Machine-learning estimates, not calculations

Within ML-r2SCAN+rVV10, a Re (0001)/Li₂Te (111) stack (remark: this method failed a lab check: work of separation) is found to have an ideal work of separation of 0.88 J/m^2. Ce(111) on Mo-ended MoB2(0001) (rhombohedral MoB2 structure) was studied in ML-r2SCAN+rVV10 (remark: this method has passed no lab check, and failed one on pairs that react), where its ideal work of separation equals 3.36 J/m^2. a NaH (100)/tetragonal GeO₂ (110) stack was studied in ML-r2SCAN+rVV10, where its ideal work of separation equals 0.6 J/m^2. Within ML-r2SCAN+rVV10, I4/mmm Rb2CaH4(001) on Fm-3m PbTe(110) is found to have an ideal work of separation of 0.28 J/m^2.